A fitted model's guesses:

Calculations on InGaO3 in P63cm (temperature: 300) with ML-r2SCAN yield a direction-averaged phonon thermal conductivity of the isotopically pure crystal at 300 K from the Boltzmann transport equation with r2SCAN of 13.9 W/(m·K).

With ML-r2SCAN+rVV10, we obtain for CaSr$_2$Sb$_2$ in #63 (temperature: 300) a direction-averaged phonon thermal conductivity of the isotopically pure crystal at 300 K from the Boltzmann transport equation with r2SCAN of 1.10 W/(m·K).